Machine-learning estimates, not calculations

crystal; functional; remark; work of separation [J/m²]
bcc tungsten (111)/cubic cadmium selenide (111)A interface; ML-r2SCAN+rVV10; this method failed a lab check: work of separation; 2.26
Pm-3m LaB6(111) on Fm-3m K2Te(111); ML-r2SCAN+rVV10; this method failed a lab check: work of separation; 0.78
orthorhombic Ta5B6 (010)/hexagonal Pt2Si3 (0001) interface; ML-r2SCAN+rVV10; -; 4.06
WC-type molybdenum phosphide (10-10)/trigonal hafnium diselenide (0001) interface; ML-r2SCAN+rVV10; this method failed a lab check: work of separation; 0.43